ML-r2SCAN+rVV10 predicts that calcium titanate (010) (Pnma)/zinc tin phosphide (110) (I-42d) (remark: this method failed a lab check) has an ideal work of separation (W_sep) of 0.81 J m-2. ML-r2SCAN+rVV10 predicts that tantalum tetratelluride (100) (P4/mcc)/HgCdTe2 (100) (P-4m2) [zincblende (110)] (remark: this method failed a lab check) has an ideal work of separation (W_sep) of 0.27 J m-2. ML-r2SCAN+rVV10 gives tin(IV) fluoride (001) (I4/mmm)/germanium monosulfide (001) (Pnma) (remark: this method failed a lab check) an ideal work of separation (W_sep) of 0.23 J m-2. ML-r2SCAN+rVV10 predicts that Pnma Sb2Se3(100) on Immm Sr2PdO3(001) (remark: this method failed a lab check) has an ideal work of separation (W_sep) of 0.37 J m-2. ML-r2SCAN+rVV10 predicts that Fm-3m ScN(100) on Cc Ga2S3(010) (remark: this method failed a lab check) has an ideal work of separation (W_sep) of 0.76 J m-2. ML-r2SCAN+rVV10 gives R-3m Sr3V2O8(01-12) on P63/mmc MoTe2(0001) (remark: this method failed a lab check) an ideal work of separation (W_sep) of 0.36 J m-2. ML-r2SCAN+rVV10 gives yttrium disilicide (10-10) (P6/mmm)/Sr2PdO3 (101) (Immm) (remark: this method failed a lab check) an ideal work of separation (W_sep) of 1.35 J m-2. ML-r2SCAN+rVV10 gives rhodium (111) (Fm-3m)/tantalum diarsenide (10-1) (C2/m) (remark: this method failed a lab check) an ideal work of separation (W_sep) of 2.99 J m-2. ML-r2SCAN+rVV10 gives Ti5Se4 (110) (I4/m)/molybdenum disulfide (0001) (R3m) (remark: this method failed a lab check) an ideal work of separation (W_sep) of 0.49 J m-2. ML-r2SCAN+rVV10 gives NdGa2 (10-11) (P6/mmm)/tellurium dioxide (100) (P41212) (remark: this method failed a lab check) an ideal work of separation (W_sep) of 2.12 J m-2. ML-r2SCAN+rVV10 gives magnesium bromide (0001) (P-3m1)/silver orthosilicate (101) (P42/n) (remark: this method failed a lab check) an ideal work of separation (W_sep) of 0.33 J m-2. ML-r2SCAN+rVV10 gives P-31m SrSb2O6(10-12) on P63/mmc MoSe2(0001) (remark: this method failed a lab check) an ideal work of separation (W_sep) of 0.35 J m-2.